Estimated by a model fitted to DFT

diiridium phosphide (111) on top of NbRu(111)
functional: ML-r2SCAN+rVV10
interfacial work of separation: 5.09 J/m2

NbAu2(11-20) on top of manganese selenide (100)
functional: ML-r2SCAN+rVV10
remark: this method failed a lab check: work of separation
interfacial work of separation: 1.73 J/m2

thorium(100) on top of Na4OI2(001)
functional: ML-r2SCAN+rVV10
remark: this method failed a lab check: work of separation
interfacial work of separation: 0.29 J/m2

Fm-3m InTe(100) on Cmcm ZrSi2(021)
functional: ML-r2SCAN+rVV10
interfacial work of separation: 0.86 J/m2

nickel arsenide (10-10) on top of bismuth ruthenate (110)
functional: ML-r2SCAN+rVV10
interfacial work of separation: 1.51 J/m2

vanadium aluminum carbide (0001) on top of aluminum antimonide (111)A
functional: ML-r2SCAN+rVV10
remark: this method failed a lab check: work of separation
interfacial work of separation: 2.97 J/m2

Zr3Te(110) on top of sodium(110)
functional: ML-r2SCAN+rVV10
interfacial work of separation: 1.14 J/m2

lead telluride (110) on top of hafnium disulfide (0001)
functional: ML-r2SCAN+rVV10
interfacial work of separation: 0.38 J/m2

niobium diantimonide (10-1) on top of magnesium sulfide (100)
functional: ML-r2SCAN+rVV10
remark: this method failed a lab check: work of separation
interfacial work of separation: 0.3 J/m2

Fm-3m BaTe(100) on P4/nmm BiOCl(001)
functional: ML-r2SCAN+rVV10
interfacial work of separation: 0.26 J/m2

vanadium(110) on top of barium triselenide (100)
functional: ML-r2SCAN+rVV10
remark: this method failed a lab check: work of separation
interfacial work of separation: 3.59 J/m2

chromium tetraboride (100) on top of molybdenum(110)
functional: ML-r2SCAN+rVV10
interfacial work of separation: 5.95 J/m2